# ML estimates for known or invented materials

We ran ML-r2SCAN+rVV10 on a dilute Sc dopant in C in P6<sub>3</sub>/mmc and found that its heat of solution with respect to the pure elemental solute is 5.05 eV.
When a dilute Te dopant in Ru in P6<sub>3</sub>/mmc is calculated with ML-r2SCAN meta-GGA, the heat of solution with respect to the pure elemental solute is 1.91 eV.
We ran ML-r2SCAN meta-GGA on a dilute Au dopant in Fe in Fm-3m and found that its heat of solution with respect to the pure elemental solute is 1.07 eV.